Values estimated by a neural network for known or invented materials.

ML-r2SCAN+U+rVV10 run on tetragonal Cs4MnCl6 (P4/mnc) finished: mean electron mass = 0.66 m_e